{"compound": "CsGaTe2", "space_group": "C2/c", "method": "ML-r2SCAN, quasi-harmonic to first order", "α_V/3 at room temperature (r2SCAN) [10⁻⁶/K]": 27}
{"compound": "rhombohedral BeMnN2", "space_group": "R-3m, rhombohedral", "system": "T = 300 K", "method": "ML-DFT-r2SCAN", "k_L (no isotope scattering) [W/mK]": 32}
{"compound": "orthorhombic CuK2P", "space_group": "Cmcm, orthorhombic", "system": "P_i defect", "method": "ML-r2SCAN with HSE06 band edges", "remark": "further charges may be stable", "trap level E_t − E_v (1+/0) [eV]": 0.3}
{"compound": "monoclinic C8H8CdN4S2", "space_group": "C2/c, monoclinic", "method": "ML-r2SCAN+rVV10", "effective hole mass [m_0]": 5}
{"compound": "monoclinic K2TeSe4", "space_group": "C2/m, monoclinic", "method": "ML-r2SCAN+rVV10", "average electron effective mass [m_0]": 0.5}
{"compound": "Ag3Hf on amorphous SiO2", "method": "ML-DFT-r2SCAN", "remark": "a learned potential made the glass; this method failed a lab check", "metal gate effective work function [eV]": 3.9}
{"compound": "tetragonal Sc3NdO6", "space_group": "P-42_1c, tetragonal", "method": "ML-DFT-r2SCAN", "static dielectric constant": 22}
{"compound": "tetragonal Ge4S5", "space_group": "I4/m, tetragonal", "system": "(1 2 1) surface plane", "method": "ML-r2SCAN+rVV10", "surface energy σ [J m⁻²]": 0.2}
{"compound": "Sb3Al on amorphous Al2O3, with 4.5 interfacial O atoms per nm²", "method": "ML-DFT-r2SCAN", "remark": "a learned potential made the glass; this method failed a lab check", "metal gate effective work function [eV]": 4.5}
{"compound": "orthorhombic Zn3RhMg", "space_group": "Imma, orthorhombic", "method": "ML-DFT-r2SCAN", "ΔH_f [eV per atom]": -0.3}
{"compound": "monoclinic C11H12N6O3", "space_group": "Cc, monoclinic", "system": "(3 1 -1) surface plane", "method": "ML-r2SCAN+rVV10", "valence band maximum below the vacuum level [eV]": 5.8}
{"compound": "orthorhombic SnNi2CaN", "space_group": "Cmcm, orthorhombic", "method": "ML-DFT-r2SCAN", "estimated VBM–CBM gap [eV]": 0.0}
{"compound": "Rh(110)/monolayer PdSe2 contact", "method": "ML-r2SCAN+rVV10 with HSE06 band edges", "remark": "this method failed a lab check", "n-type barrier height [eV]": 1.0}
{"compound": "monoclinic C13H16N2O9", "space_group": "P2_1, monoclinic", "method": "ML-r2SCAN+rVV10", "average electron effective mass [m_0]": 10}
{"compound": "amorphous As41S26Te33", "method": "ML-r2SCAN+rVV10", "remark": "a learned potential made the glass", "density [g/cc]": 4.5}
{"compound": "film of hexagonal K3P(0001) on cubic ZnSe(110)", "method": "ML-r2SCAN+rVV10", "remark": "this method failed a lab check", "work of separation (WoS) [J m⁻²]": 0.4}
{"compound": "LiCaScSb2", "space_group": "P21/c", "method": "ML-r2SCANh", "ΔH_f [eV per atom]": -1.1}
{"compound": "Sr9Hf3Hg3O17", "space_group": "Pccm", "method": "ML-DFT-r2SCAN", "ΔH_f [eV per atom]": -2.9}
{"compound": "MgTi4N5", "space_group": "Immm", "method": "ML-r2SCAN+rVV10, quasi-harmonic to first order", "α_V/3 at room temperature (r2SCAN) [10⁻⁶/K]": 8}
{"compound": "Sc2Si2O7(110) covered by K(110)", "method": "ML-r2SCAN+rVV10", "remark": "this method failed a lab check", "interfacial cleavage energy [J m⁻²]": 0.4}
{"compound": "MoN(0001) covered by Nb(110)", "method": "ML-r2SCAN+rVV10", "remark": "this method failed a lab check", "interfacial cleavage energy [J m⁻²]": 5.3}
{"compound": "tetragonal BZO (BaZrO3)", "space_group": "I4/mcm, tetragonal", "system": "Cl_O defect, in the growth environment that most promotes this defect", "method": "ML-r2SCAN with HSE06 band edges", "remark": "further charges may be stable", "defect formation enthalpy with the Fermi energy at midgap [eV]": 0.9}
{"compound": "triclinic calcium pyrovanadate (Ca2V2O7)", "space_group": "P-1, triclinic", "system": "(0 0 1) surface plane, from the bulk band edges", "method": "ML-DFT-r2SCAN", "valence band maximum below the vacuum level [eV]": 7.2}
{"compound": "double-layer RhS2", "method": "ML-r2SCAN+rVV10", "remark": "this method failed a lab check", "reversible work of separation per unit interface area [J m⁻²]": 0.61}